- B1 Be1 Co1 O4 [P63, no. 173]: ML-DD-r2SCANH with spin-orbit coupling predicted energy gap 4.33 eV
- YNbO4 [I41/a], F on O's site: ML-HSE06 hybrid DFT (remark: further charges may be stable) transition level ε(+1/0) measured from the VBM 4.16 eV
- Hf5Mg6Ti2Zn4N16 [P-1]: ML-HSE06 hybrid DFT high-frequency relative permittivity 6.96
- Ba5 In2 O14 Pb3 [Pc, no. 7]: ML-r2SCAN meta-GGA conduction-band effective mass 0.28 m_0
- I1 O3 Th1 Y1 [P4/nmm, no. 129]: ML-r2SCAN meta-GGA static relative permittivity 15.8
- GaN (000-1) with a Hf5Si3 overlayer: ML-r2SCAN meta-GGA γ_int 0.31 J/m²
- amorphous Ge50Sb19Te17S14: ML-r2SCAN+rVV10 (remark: a learned potential made the glass) elastic modulus (E) 40.4 GPa
- AgGaGeTe4 [P-1]: ML-r2SCAN+rVV10 conduction-band effective mass 0.47 m_0
- amorphous Si55Te33Ge12: ML-r2SCAN+rVV10 (remark: a learned potential made the glass) ΔEf 0.12 eV atom⁻¹
- Hf1 S2 [Fd-3m, no. 227], interstitial hydrogen (H_i): ML-r2SCAN with HSE06 band edges (remark: further charges may be stable) transition level ε(+1/0) measured from the VBM 1.41 eV
- Ru (10-11) contact to ML MoSSe (S side down): ML-r2SCAN+rVV10 Wad (unrelaxed) 1.85 J/m²
- Au (100) contact to ML ZrS2: ML-r2SCAN+rVV10 Wad (unrelaxed) 0.73 J/m²
- Co8 O32 Rb21 Tl3 [Aea2, no. 41]: ML-r2SCAN+U K0 34.1 GPa
- AlAs0.75P0.25/In0.3125Ga0.6875As0.0625P0.9375 heterostructure (substrate: GaAs(001)): ML-HSE06 with spin–orbit coupling (remark: this method failed a lab check) ΔEc (In0.3125Ga0.6875As0.0625P0.9375 relative to AlAs0.75P0.25) 0.23 eV
- Cd2SiO4 [Pnma]: ML-r2SCAN+U high-frequency relative permittivity 3.43
- La12Sn5S28 [P1]: ML-r2SCAN meta-GGA clamped-ion permittivity ε∞ computed with the r2SCAN functional 6.74